Approximate values: calculated results with some random noise added.

Approximate DFT (r2SCAN) predicts the (0 0 1) in-plane migration barrier for Sn migration by the interstitial mechanism in La2O3 (P-3m1, hexagonal, charge 0) to be 0.7 eV.
Approximate hybrid DFT (HSE06) predicts the binding energy of the complex for neutral pair from neutral constituents (positive if bound) for a pair made of the F interstitial and substitutional S (Fᵢ–S(Si)) in Si to be 2.1 eV.
Our approximate hybrid DFT (HSE06) estimate of the energy of partitioning from GaN into AlN for carbon occupying the nitrogen site at the boundary between the AlN layer and the underlying GaN(0001) (areal density 2.85 × 10¹⁴ cm⁻²) is about 0.94 eV.
For a system consisting of crystalline MoTaN₂ on an amorphous ZrO₂ substrate, interfacial oxygen 7 nm⁻² (remark: a learned potential made the glass), the approximate DFT (r2SCAN) unrelaxed W_sep is about 4.1 J/m².
We consider the Re (0001)–1L ZrS₂ interface, for which the approximate r²SCAN+rVV10 unrelaxed work of adhesion is about 1.71 J/m².
Entry for diffusion of W-site Ag via W vacancies in W: approximate DFT (r2SCAN) 3D migration energy barrier Em = 2.30 eV.
Approximate DFT (r2SCAN) predicts the Qd for diffusion of Cu-site Ti via Cu vacancies in Cu to be about 1.93 eV.
The binding energy of the complex for (Si(C)–V(C))²⁻ formed from Si(C)⁰ + V(C)²⁻ (positive if bound) that approximate DFT (r2SCAN) assigns to a pair made of a vacancy and substitutional Si (V(C)–Si(C)) in cubic C (Fd3̄m) is about 7.52 eV.
